K0.5Na0.5TaO3/LaIn0.5Lu0.5O3 heterojunction, strained to PrScO3 (001)
functional: an ML model of a dielectric-dependent hybrid + spin-orbit coupling
remark: this method failed a lab check
VBO (first layer relative to the second layer): -0.33 eV